Estimates for ideal, clean interfaces

I4₁/a CaZnF₄(001) with a Fm3̄m DyH₂(110) overlayer was studied in surrogate r2SCAN+rVV10 (remark: this method failed a lab check: work of separation), where its interface separation energy equals 1.18 J/m².

Within surrogate r2SCAN+rVV10, P3̄m1 Sm₂O₂Se(011̄1) with a Pm3̄m VIr₃(100) overlayer (remark: this method failed a lab check: work of separation) is found to have an interface separation energy of 2.37 J/m².

P6₃/mmc BaAgP(0001) with a R3m InSe(0001) overlayer was studied in surrogate r2SCAN+rVV10, where its interface separation energy equals 0.52 J/m².

Fd-3m LaNi2(100) on I4/mcm Co2B(211) was studied in surrogate r2SCAN+rVV10, where its interface separation energy equals 3.57 J/m².

Within surrogate r2SCAN+rVV10, Fd-3m LaMg2(100) on F-43m BP(100) (remark: this method failed a lab check: work of separation) is found to have an interface separation energy of 3.16 J/m².

the Sn(100)/MgWO₄(1̄11) interface was studied in surrogate r2SCAN+rVV10 (remark: this method failed a lab check: a work of adhesion's change between two substrates), where its work of interfacial separation per unit area equals 0.37 J/m².

Within surrogate r2SCAN+rVV10, P63/mmc Ti(10-11) on P-6m2 NbN(10-10) is found to have an interface separation energy of 4.57 J/m².

P6₃/mmc Ru(101̄0) with a Pnma Cr₃C(001) overlayer was studied in surrogate r2SCAN+rVV10, where its interface separation energy equals 6.06 J/m².

Fm3̄m Li₂Te(110) with a Fm3̄m ThN(100) overlayer was studied in surrogate r2SCAN+rVV10 (remark: this method failed a lab check: work of separation), where its interface separation energy equals 0.7 J/m².

P4/nmm ZrS(001) with a P4/mmm BaNb₄O₆(100) overlayer was studied in surrogate r2SCAN+rVV10, where its interface separation energy equals 1.39 J/m².

Fd3̄m Ge(111) with a F4̄3m GaAs(110) overlayer was studied in surrogate r2SCAN+rVV10, where its interface separation energy equals 1.29 J/m².

the NiAl(110)/Ta-terminated ε-TaN-type TaN(0001) interface was studied in surrogate r2SCAN+rVV10 (remark: this method has passed no lab check, and failed one on pairs that react), where its work of interfacial separation per unit area equals 4.99 J/m².

Within surrogate r2SCAN+rVV10, Pm3̄m CsPbCl₃(110) with a Pm3̄m TaIr₃(100) overlayer (remark: this method failed a lab check: work of separation) is found to have an interface separation energy of 1.04 J/m².

P3₁21 BeF₂(101̄1) with an I4₁/amd MoB(001) overlayer was studied in surrogate r2SCAN+rVV10 (remark: this method failed a lab check: work of separation), where its interface separation energy equals 0.75 J/m².

Within surrogate r2SCAN+rVV10, P4₂/mnm RuO₂(110) with a Fm3̄m Ag(100) overlayer is found to have an interface separation energy of 1.49 J/m².

R3̄m KTbS₂(101̄4) with an Im3̄m Cs(110) overlayer was studied in surrogate r2SCAN+rVV10 (remark: this method failed a lab check: work of separation), where its interface separation energy equals 0.59 J/m².